These calculated values have been blurred a little, so none is exact

approximate HSE06 run on zinc-blende ZnS in F-43m, cubic, complex formed by the S vacancy and the S vacancy (VS–VS) finished: (2+/0) CTL below the CBM = 1.48 eV
approximate r2SCAN run on tungsten diselenide (WSe2) in P63/mmc, hexagonal, F diffusing interstitially, bulk 2H, 1- charge state (remark: r2SCAN's barrier changed by -0.10 eV from the smaller supercell to the larger, so it may not be converged in the cell's size) finished: migration barrier within the (0 0 1) plane = 1.31 eV
approximate r2SCAN run on AlN in P63mc, Cr migration by the interstitial mechanism, wurtzite, charge 0 (remark: At the highest saddle the closed shell isn't the lowest electronic state; If the spin changes on the way, to 4 unpaired electrons, the barrier in r2SCAN could be as low as 1.31 eV; If the spin changes on the way, to 4 unpaired electrons, the barrier in HSE06 could be as low as 1.23 eV; If the spin changes on the way, to 2 unpaired electrons, the barrier in r2SCAN in the smaller cell could be as low as 1.58 eV) finished: migration barrier within the (0 0 1) plane = 2.78 eV
approximate HSE06 run on gallium(III) nitride (GaN), complex formed by an interstitial H atom and the Ga vacancy (H_i–V_Ga) finished: binding energy (> 0 is attractive) for EF at the VBM = 1.94 eV
approximate HSE06 run on α-Al2O3 in R-3c, interstitial H next to interstitial H finished: binding energy (> 0 is attractive) for (H_i-H_i)^{0} formed from H_i^{-} + H_i^{+} = 2.89 eV
approximate HSE06 run on zinc(II) oxide (ZnO), complex formed by the Zn vacancy and substitutional Mg on the Zn site (VZn–MgZn) finished: binding energy (> 0 is attractive) for (Mg_Zn-V_Zn)^{-} formed from Mg_Zn^{0} + V_Zn^{-} = 0.63 eV
approximate HSE06 run on silicon (Si), complex formed by a substitutional Zn impurity and a substitutional Ge impurity (ZnSi–GeSi) finished: (0/−) CTL above the VBM = 0.4 eV
approximate HSE06 run on hafnia (HfO2) in Pca21, orthorhombic, complex formed by substitutional Y on the Hf site and substitutional Al on the Hf site (YHf–AlHf) (remark: the host may rearrange around Al_Hf–Y_Hf(+2); the host may rearrange around Al_Hf–Y_Hf(+1)) finished: (2+/+) CTL above the VBM = 0.7 eV
approximate HSE06 run on rutile TiO2 in P42/mnm, Ga on Ti's site (remark: sensitive to the host's soft mode) finished: (0/−) CTL above the VBM = 0.01 eV
approximate r2SCAN run on Y3Al5O12 in Ia-3d, In migration by the interstitial mechanism, garnet, charge +1 finished: migration barrier in all three dimensions = 0.94 eV
approximate HSE06 run on β-gallium(III) oxide in C2/m, monoclinic, complex formed by substitutional Hf on the Ga site and substitutional Al on the Ga site (HfGa–AlGa) finished: binding energy (> 0 is attractive) for EF at midgap = 0.2 eV
approximate HSE06 run on silicon carbide (SiC) in P63mc, hexagonal, Hf diffusing interstitially, 4H, 4+ charge state finished: migration barrier within the (0 0 1) plane = 2.45 eV